Rough figures, taken from calculations and perturbed at random

GaN (gallium mononitride), B dopant on a Ga site next to a Ga self-interstitial by approximate HSE06 (remark: B_Ga–Ga_i(+3) has rearranged away from the named sites) => trap level E_t − E_v (3+/+) 2.02 eV
beta-gallium sesquioxide in No. 12, In dopant on a Ga site next to a Ti dopant on a Ga site by approximate HSE06 => trap level E_t − E_v (+/0) 4.14 eV